Within ML-HSE06 + SOC, In0.375Ga0.625As0.75P0.25/In0.125Al0.1875Ga0.6875As on GaAs(001) (remark: this method failed a lab check) is found to have a valence band offset (In0.375Ga0.625As0.75P0.25 relative to In0.125Al0.1875Ga0.6875As) of 0.1 eV.
Within ML-HSE06 + SOC, the interface of InxGa1−xAs (x = 0.125) with InxAl1−xP (x = 0.875) grown on GaAs(001) (remark: this method failed a lab check) is found to have a valence band offset (In0.125Ga0.875As relative to In0.875Al0.125P) of 0.5 eV.